A machine-learned model estimated all of the following values to approximate the stated functional; they are not calculations or measurements. Some random noise has been added.

Turning to the Zn-Ru pair (Zn(i)–Ru(i)) in O4SiZr (#141), the ML-HSE06 association energy (neutral defects, positive if bound) amounts to 0.0 eV.
Note that the ML-HSE06 binding energy (positive if they attract) (between neutral defects) for the F$_\text{O}$-Pt$_\text{i}$ associate in monoclinic ZrO$_{2}$ (P2$_{1}$/c) is 0.21 eV.
Here the binding energy (positive if they attract) (between neutral defects) for the complex formed by substitutional Li on the Al site and substitutional In on the Al site in wurtzite aluminium nitride is given by ML-HSE06 as 0.5 eV.
For La on Si's site next to interstitial Cu in 4H-SiC (P63mc), ML-HSE06 gives the binding energy Eb (neutral defects, energy released on pairing) as 3.1 eV.
Going by ML-HSE06, the E_bind (> 0 is attractive) for neutral pair from neutral constituents for the C_As–Sb_Al center in AlAs should be about 2.0 eV.
Based on ML-HSE06, the defect-defect binding energy for boron at a site normally held by W and substitutional carbon on the S site in adjacent positions in the monolayer WS2 lattice (remark: all defects neutral) is estimated at 1.6 eV.
Evaluating the binding energy (neutral pair from neutral constituents, isolated defects minus complex) for Sn<sub>Hf</sub>–Ta<sub>i</sub> in hafnon (hafnium silicate) with ML-HSE06 gives 2.37 eV.
The ML-HSE06 data give the binding energy (positive if they attract) (between neutral defects) for the Ca(B)–O(i) complex in cubic BN (F-43m) as about 1.92 eV.
For a system consisting of the Cu–Nb complex (Cu_Zr–Nb_i) in zircon-type ZrSiO4, the ML-HSE06 binding energy (positive if they attract) (between neutral defects) is 8.7 eV.
System: substitutional Cr on the Hf site next to an O vacancy (Cr_Hf–V_O) in ordered Hf₀.₅Zr₀.₅O₂ (Pc, long-range-ordered alloy); functional: ML-HSE06; binding energy for neutral defects (energy cost of separating the pair): 3.6 eV.
For the Nb-Mn pair (Nb(Si)–Mn(i)) in 4H-SiC, the Eb (positive = bound) for neutral pair from neutral constituents at the ML-HSE06 level of theory is 0.6 eV.
For the (As_Ge–Niᵢ) defect complex in rutile GeO₂ (P4₂/mnm, no. 136), the complex binding energy for neutral defects (energy cost of separating the pair) expected from ML-HSE06 is about 0.4 eV.
